Machine-learning estimates, not calculations

At the ML-predicted HSE06 hybrid DFT level, a N-site vacancy adjacent to H at an interstitial site (V_{N}–H_{i}) in sinoite (disilicon dinitride oxide) shows a binding energy of the complex (neutral pair from neutral constituents, > 0 is attractive) of 4.28 eV. At the surrogate r2SCAN meta-GGA level, Sn migration by the interstitial mechanism in Y3Al5O12 in Ia-3d (garnet, charge +4) shows a migration barrier of 1.67 eV. At the ML-estimated HSE06 hybrid DFT level, a Sc-for-Zn substitution adjacent to a Ta-for-Zn substitution (ScZn–TaZn) in indium gallium zinc oxide in P2/m, no. 10 (chemically ordered alloy) shows a binding energy of the complex (Sc_{Zn}^{+} + Ta_{Zn}^{3+} → (Sc_{Zn}-Ta_{Zn})^{4+}, > 0 is attractive) of -0.7 eV. At the ML-HSE06 hybrid DFT level, interstitial P diffusion in carborundum in P63mc, no. 186 (4H, net charge +5) shows a migration barrier of 2.75 eV. At the surrogate HSE06 hybrid DFT level, a W-for-Al substitution adjacent to Ni at an interstitial site (W_{Al}–Ni_{i}) in alpha-aluminum(III) oxide shows a binding energy of the complex (W_{Al}^{2+} + Ni_{i}^{2+} → (W_{Al}-Ni_{i})^{4+}, > 0 is attractive) of -1.47 eV. At the ML-estimated HSE06 hybrid DFT level, Si on Te's site next to interstitial Te in ZnTe in F-43m shows a binding energy of the complex (Si_{Te}^{2-} + Te_{i}^{0} → (Si_{Te}-Te_{i})^{2-}, > 0 is attractive) of 0.47 eV. At the ML-predicted r2SCAN meta-GGA level, interstitial C diffusion in indium monophosphide (doubly negative) shows a migration barrier of 1.28 eV. According to ML-predicted HSE06 hybrid DFT, a Sc-for-Hf substitution adjacent to Cu at an interstitial site (Sc_{Hf}–Cu_{i}) in hafnium zirconate in Pc, no. 7 (chemically ordered alloy) has a binding energy of the complex (Sc_{Hf}^{0} + Cu_{i}^{2+} → (Sc_{Hf}-Cu_{i})^{2+}, > 0 is attractive) of 0.72 eV. According to ML-HSE06 hybrid DFT, a Sc-for-B substitution adjacent to C at an interstitial site (Sc_{B}–C_{i}) in boron nitride in F-43m, no. 216 (remark: shallow levels aren't counted) has a (2+/+) defect level above the top of the valence band of 0.99 eV. According to ML-HSE06 hybrid DFT, a Zn-for-Ga substitution adjacent to Cu at an interstitial site (Zn_{Ga}–Cu_{i}) in β-gallium sesquioxide in C2/m, no. 12 (remark: shallow levels aren't counted) has a (+/0) defect level above the top of the valence band of 2.4 eV. At the ML-estimated r2SCAN meta-GGA level, interstitial Zr diffusion in calcium difluoride in Fm-3m, no. 225 (fluorite-type, net charge +4) shows a migration barrier of 2.62 eV. According to ML-predicted HSE06 hybrid DFT, a F-for-O substitution adjacent to Cu at an interstitial site (F_{O}–Cu_{i}) in bixbyite diindium trioxide in Ia-3, no. 206 has a binding energy of the complex (F_{O}^{+} + Cu_{i}^{+} → (F_{O}-Cu_{i})^{2+}, > 0 is attractive) of -0.25 eV. At the estimated HSE06 hybrid DFT level, a B-for-Si substitution adjacent to a Ca-for-Si substitution (BSi–CaSi) in α-quartz silicon(IV) oxide in P3221, no. 154 (remark: shallow levels aren't counted) shows a (+/0) defect level above the top of the valence band of 0.85 eV. According to ML-predicted HSE06 hybrid DFT, a Pd substitutional adjacent to a Sn substitutional (PdGe–SnGe) in germanium (remark: shallow levels aren't counted) has a (+/0) defect level above the top of the valence band of 0.03 eV. At the estimated r2SCAN meta-GGA level, Re migration by the interstitial mechanism in BAs in F-43m (zinc-blende, charge 0) shows a migration barrier of 2.15 eV. At the ML-estimated HSE06 hybrid DFT level, a Sb substitutional adjacent to O at an interstitial site (Sb_{C}–O_{i}) in carbon in Fd-3m, no. 227 shows a binding energy of the complex (Sb_{C}^{+} + O_{i}^{2-} → (Sb_{C}-O_{i})^{-}, > 0 is attractive) of 3.17 eV.